Estimates for ideal, clean interfaces

ML-predicted r2SCAN+rVV10 run on RuAl(110) coating on orthorhombic perovskite-structured YAlO3(001) (remark: this method failed a lab check: a work of adhesion's change between two substrates) finished: ideal work of separation (W_sep) = 1.74 J/m²
ML-predicted r2SCAN+rVV10 run on YbSi2(11-20) [P6/mmm]/WC(10-10) [P-6m2] junction finished: separation work = 2.81 J/m²
ML-predicted r2SCAN+rVV10 run on VTc(110) [Pm-3m]/CoSi2(110) [Fm-3m] junction finished: separation work = 4.72 J/m²
ML-predicted r2SCAN+rVV10 run on I4/mmm WSi2(101) on P63/mmc Mg(10-11) finished: separation work = 2.18 J/m²
ML-predicted r2SCAN+rVV10 run on TaC(100) [Fm-3m]/ZnO2H2(001) [P212121] junction (remark: this method failed a lab check: work of separation) finished: separation work = 1.15 J/m²
ML-predicted r2SCAN+rVV10 run on NdSe(100) [Fm-3m]/Ti4O5(100) [I4/m] junction finished: separation work = 1.74 J/m²
ML-predicted r2SCAN+rVV10 run on Ti2GaC(0001) [P63/mmc]/Ag(100) [Fm-3m] junction finished: separation work = 3.31 J/m²
ML-predicted r2SCAN+rVV10 run on CuAl2(101) [I4/mcm]/BiCuS2(001) [Pnma] junction (remark: this method failed a lab check: work of separation) finished: separation work = 1.31 J/m²
ML-predicted r2SCAN+rVV10 run on PdSi(011) [Pnma]/Nb2AlC(0001) [P63/mmc] junction finished: separation work = 3.94 J/m²
ML-predicted r2SCAN+rVV10 run on MnIr(112) [P4/mmm]/Ir(110) [Fm-3m] junction finished: separation work = 6.13 J/m²
ML-predicted r2SCAN+rVV10 run on Fm-3m Al(100) on C2/c Ta2O5(100) (remark: this method failed a lab check: work of separation) finished: separation work = 0.91 J/m²
ML-predicted r2SCAN+rVV10 run on Pm-3m TmMg(100) on R-3m RbSmO2(10-14) (remark: this method failed a lab check: work of separation) finished: separation work = 1.6 J/m²
ML-predicted r2SCAN+rVV10 run on Fd-3m YIr2(111) on P63/mmc LiO(0001) (remark: this method failed a lab check: work of separation) finished: separation work = 3.65 J/m²
ML-predicted r2SCAN+rVV10 run on YZn(100) [Pm-3m]/SiO2(001) [P41212] junction (remark: this method failed a lab check: work of separation) finished: separation work = 3.33 J/m²
ML-predicted r2SCAN+rVV10 run on NbRuSb(100) [F-43m]/AlInAs2(001) [P-4m2] [zincblende (100)] junction finished: separation work = 2.11 J/m²
ML-predicted r2SCAN+rVV10 run on TiGe2(010) [Fddd]/W(110) [Im-3m] junction finished: separation work = 4.04 J/m²